Estimates from a network trained on simulations for possibly hypothetical materials:

Calculations on magnesium thioindate in I422 (temperature: 300) with ML-r2SCAN+rVV10 yield an average LTC at 300 K excluding isotope scattering, from r2SCAN Boltzmann transport calculations of 5.5 W/m·K. Calculations on sodium hexafluorocobaltate in P2_1/c (at 300 K) with ML-r2SCAN+U yield a κL (isotopically pure) of 1.25 W/m·K. With ML-r2SCAN meta-GGA, we obtain for HfRhSb in F-43m (temperature: 300) an average LTC at 300 K excluding isotope scattering, from r2SCAN Boltzmann transport calculations of 20.3 W/m·K. With ML-r2SCAN+rVV10, we obtain for Rb2GeSe3 in P-1 (at 300 K) a κL (isotopically pure) of 0.51 W/m·K. With ML-r2SCAN meta-GGA, we obtain for Cs3B6O10Cl in Imm2 (at 300 K) a κL (isotopically pure) of 1.37 W/m·K. With ML-r2SCAN+rVV10, we obtain for Ga2SiS5 in R-3m an average LTC at 300 K excluding isotope scattering, from r2SCAN Boltzmann transport calculations of 4.8 W/m·K. Calculations on FeIn2Te4 in Cm with ML-r2SCAN+rVV10 yield an average LTC at 300 K excluding isotope scattering, from r2SCAN Boltzmann transport calculations of 2.07 W/m·K. With ML-r2SCAN+rVV10, we obtain for SnSb6Te11 in Fd-3m (at 300 K) a κL (isotopically pure) of 0.74 W/m·K. With ML-r2SCAN+U, we obtain for SrLaMnTaO6 in Pc (at 300 K) a κL (isotopically pure) of 2.95 W/m·K. Calculations on gallium orthoarsenate in C2/c with ML-r2SCAN meta-GGA yield an average LTC at 300 K excluding isotope scattering, from r2SCAN Boltzmann transport calculations of 5.1 W/m·K. With ML-r2SCAN+rVV10, we obtain for Gd3NiAlS7 in P6_3 (at 300 K) a κL (isotopically pure) of 1.90 W/m·K. With ML-r2SCAN meta-GGA, we obtain for TcSi23O48 in P1 (at 300 K) a κL (isotopically pure) of 2.74 W/m·K. Calculations on CuTeSCl in P2_1/c (at 300 K) with ML-r2SCAN+rVV10 yield a κL (isotopically pure) of 1.51 W/m·K. Calculations on CaZnSe2 in R-3m (temperature: 300) with ML-r2SCAN meta-GGA yield an average LTC at 300 K excluding isotope scattering, from r2SCAN Boltzmann transport calculations of 1.65 W/m·K. Calculations on Cs2NaTlHfO4 in P-1 (temperature: 300) with ML-r2SCAN meta-GGA yield an average LTC at 300 K excluding isotope scattering, from r2SCAN Boltzmann transport calculations of 0.64 W/m·K. With ML-r2SCAN meta-GGA, we obtain for Zr4CuAu7O12 in Cmcm an average LTC at 300 K excluding isotope scattering, from r2SCAN Boltzmann transport calculations of 5.3 W/m·K. With ML-r2SCAN meta-GGA, we obtain for TmCuO2 in P2/c an average LTC at 300 K excluding isotope scattering, from r2SCAN Boltzmann transport calculations of 11.6 W/m·K. Calculations on MnScN2 in C2/m (at 300 K) with ML-r2SCAN meta-GGA yield a κL (isotopically pure) of 20.0 W/m·K. Calculations on Cu2Ga2TeSe3 in C2 with ML-r2SCAN meta-GGA yield an average LTC at 300 K excluding isotope scattering, from r2SCAN Boltzmann transport calculations of 7.6 W/m·K. With ML-r2SCAN meta-GGA, we obtain for GdMgCuAs2 in P3m1 an average LTC at 300 K excluding isotope scattering, from r2SCAN Boltzmann transport calculations of 2.54 W/m·K. With ML-r2SCAN meta-GGA, we obtain for Cs3Bi2V3O12 in R-3c (at 300 K) a κL (isotopically pure) of 0.75 W/m·K. With ML-r2SCAN meta-GGA, we obtain for Na2LiTcNb2O6 in P3m1 (temperature: 300) an average LTC at 300 K excluding isotope scattering, from r2SCAN Boltzmann transport calculations of 15.5 W/m·K. With ML-r2SCAN meta-GGA, we obtain for La2Hf3O9 in P-43m (at 300 K) a κL (isotopically pure) of 3.5 W/m·K. Calculations on Ge2SiP3 in C2/m (at 300 K) with ML-r2SCAN+rVV10 yield a κL (isotopically pure) of 30.7 W/m·K.